Properties predicted by machine learning for materials that may not exist.

When the Fm-3m BaTe(100)/Fm-3m ZrO2(111) interface is calculated with ML-r²SCAN+rVV10 (remark: this method failed a lab check), the work of interfacial separation is 0.52 J/m2.
When amorphous SiO2/HfO2 with an oxide layer of 50% La and 50% V is calculated with ML-DFT-r2SCAN (remark: a learned potential made the glass; this method failed a lab check; the HfO2 is largely crystalline), the change in threshold voltage is -0.386 V.
We ran ML-r²SCAN with HSE06 band edges on RuB2 in contact with BP(110) (remark: this method failed a lab check) and found that its Ec − EF at the interface is 1.35 eV.
When I41/a SrZnF4(001) with a P-4m2 InGaP2(100) [zincblende (110)] overlayer, lattice match 2 is calculated with ML-r²SCAN+rVV10 with HSE06 band edges, the VBO (InGaP2 relative to SrZnF4) is 5.12 eV.
We ran ML-DFT-r2SCAN on CrB2 in contact with SiGe(100) and found that its energy per unit interface area is 1.56 J/m2.
When the (10-1) surface of Ta7V8TlC16 in P-1 is calculated with ML-DFT-r2SCAN, the surface energy γ is 1.29 J/m2.
When Zr3NbSi8Mo4Ir in Immm is calculated with ML-DFT-HSE06, the predicted energy band gap is 0.00 eV.
We ran ML-DFT-r2SCAN on the CeNiW4 (100) surface in Cmcm and found that its WF is 3.88 eV.